1. rhombohedral NaGeAsO<sub>5</sub> [R-3]: ML-r2SCAN electronic polarisability 9.1 Å³ per formula unit
2. rhombohedral Cr<sub>2</sub>SrRaO<sub>8</sub> [R-3]: ML-HSE06 electronic polarisability 18.9 Å³ per formula unit
3. orthorhombic Rb<sub>2</sub>PdN<sub>2</sub>O<sub>4</sub>F<sub>2</sub> [Cmce]: ML-HSE06 electronic polarisability 15.4 Å³ per formula unit
4. triclinic CuAgSr<sub>2</sub>F<sub>8</sub> [P-1]: ML-HSE06 electronic polarisability 13.2 Å³ per formula unit